Machine-learning estimates, not calculations

surrogate r2SCAN+rVV10 gives rhombohedral Ni$_{3}$Se$_{2}$(01$\bar{1}$2) on an orthorhombic perovskite BaPbO$_{3}$(121) substrate (remark: this method failed a lab check: work of separation) a work of separation of 1.1 J/m².

surrogate r2SCAN+rVV10 gives R-3c LaCuO3(01-12) on I4/mcm Mo2B(001) a work of separation of 6.6 J/m².

surrogate r2SCAN+rVV10 predicts that NaCl-type NaI(100) on a tetragonal Ba$_{2}$PbO$_{4}$(001) substrate has a work of separation of 0.6 J/m².

surrogate r2SCAN+rVV10 predicts that cubic ScB$_{12}$(100) on a cubic antiperovskite Sr$_{3}$BiN(100) substrate (remark: this method failed a lab check: work of separation) has a work of separation of 2 J/m².

surrogate r2SCAN+rVV10 predicts that orthorhombic Ag$_{3}$Sn(100) on an orthorhombic ZnCl$_{2}$(110) substrate (remark: this method failed a lab check: work of separation) has a work of separation of 0.5 J/m².

surrogate r2SCAN+rVV10 gives cubic PrB$_{6}$(111) on a tetragonal Pd$_{4}$Se(100) substrate a work of separation of 3.1 J/m².

surrogate r2SCAN+rVV10 predicts that tetragonal Na$_{2}$HgO$_{2}$(001) on a tetragonal ScVO$_{4}$(110) substrate has a work of separation of 0.4 J/m².

surrogate r2SCAN+rVV10 gives P63mc CdS(0001)B on R-3m KLaTe2(0001) a work of separation of 0.7 J/m².

surrogate r2SCAN+rVV10 predicts that cubic MgAl$_{2}$O$_{4}$(111) on a monoclinic AlGa$_{3}$N$_{4}$(010) [wurtzite (11-20)] substrate has a work of separation of 2.3 J/m².

surrogate r2SCAN+rVV10 predicts that the Au(111)–Hf-terminated orthorhombic perovskite-type SrHfO$_{3}$(010) interface (remark: this method failed a lab check: a work of adhesion's change between two substrates) has a work of separation of 1 J/m².

surrogate r2SCAN+rVV10 predicts that P63/mmc Hf(10-10) on P-3m1 TiS2(0001) (remark: this method failed a lab check: work of separation) has a work of separation of 2.9 J/m².

surrogate r2SCAN+rVV10 predicts that Pm-3m Sc3InN(110) on P4/nmm AgLaOS(001) (remark: this method failed a lab check: work of separation) has a work of separation of 2.7 J/m².

surrogate r2SCAN+rVV10 predicts that trigonal HfTe$_{2}$(0001) on a matlockite-type NdOCl(001) substrate (remark: this method failed a lab check: work of separation) has a work of separation of 0.2 J/m².

surrogate r2SCAN+rVV10 predicts that hexagonal ScTe(10$\bar{1}$0) on a face-centered cubic Pt(110) substrate has a work of separation of 2.7 J/m².

surrogate r2SCAN+rVV10 gives cubic YP(100) on a body-centered cubic Ta(110) substrate a work of separation of 2.7 J/m².

surrogate r2SCAN+rVV10 gives cubic LaPd$_{3}$(111) on a face-centered cubic Al(110) substrate a work of separation of 2.7 J/m².

surrogate r2SCAN+rVV10 gives cubic perovskite KMgH$_{3}$(100) on a chalcopyrite MgGeP$_{2}$(001) substrate a work of separation of 1.4 J/m².

surrogate r2SCAN+rVV10 gives body-centered tetragonal Pa(110) on a monoclinic CuNbO$_{3}$(021) substrate (remark: this method failed a lab check: work of separation) a work of separation of 3.5 J/m².

surrogate r2SCAN+rVV10 predicts that cubic AlP(110) on a double perovskite Ca$_{3}$WO$_{6}$(001) substrate has a work of separation of 1.7 J/m².

surrogate r2SCAN+rVV10 gives tetragonal TiAl(001) on a cubic GaAs(110) substrate (remark: this method failed a lab check: work of separation) a work of separation of 3.2 J/m².

surrogate r2SCAN+rVV10 gives cubic YIr$_{2}$(110) on a hexagonal NbB$_{2}$(10$\bar{1}$1) substrate a work of separation of 3.8 J/m².

surrogate r2SCAN+rVV10 predicts that orthorhombic ScGe$_{2}$(021) on a rhombohedral Ni$_{3}$S$_{2}$(10$\bar{1}$1) substrate has a work of separation of 1.6 J/m².

surrogate r2SCAN+rVV10 predicts that R-3m PtTe(0001) on Fm-3m Rb2O(110) (remark: this method failed a lab check: work of separation) has a work of separation of 0.6 J/m².

surrogate r2SCAN+rVV10 predicts that the Os(0001)–rutile-type RuO$_{2}$(110) interface (remark: this method has passed no lab check, and failed one on pairs that react) has a work of separation of 2.5 J/m².

surrogate r2SCAN+rVV10 gives tetragonal MgSiAs$_{2}$(110) on an orthorhombic Sr$_{2}$Sn(001) substrate a work of separation of 1.1 J/m².

surrogate r2SCAN+rVV10 predicts that hexagonal BaAg$_{5}$(11$\bar{2}$1) on a fcc Cu(110) substrate has a work of separation of 2.2 J/m².

surrogate r2SCAN+rVV10 gives fcc Cu(110) on a tetragonal Pt$_{2}$Si(112) substrate a work of separation of 3 J/m².

surrogate r2SCAN+rVV10 gives full-Heusler Co$_{2}$MnSn(100) on a half-Heusler ZrCoBi(100) substrate (remark: this method failed a lab check: work of separation) a work of separation of 3.5 J/m².

surrogate r2SCAN+rVV10 predicts that cubic TaN(100) on a Nowotny–Juza LiZnN(100) substrate (remark: this method failed a lab check: work of separation) has a work of separation of 2.1 J/m².

surrogate r2SCAN+rVV10 gives D03-ordered Fe$_{3}$Al(110) on a cubic Mg$_{3}$P$_{2}$(110) substrate (remark: this method failed a lab check: work of separation) a work of separation of 2 J/m².

surrogate r2SCAN+rVV10 gives cubic HfC(100) on a face-centered cubic Al(100) substrate a work of separation of 2.2 J/m².

surrogate r2SCAN+rVV10 gives the Ti(0001)–C49-type HfSi$_{2}$(101) interface (remark: this method has passed no lab check, and failed one on pairs that react) a work of separation of 4.3 J/m².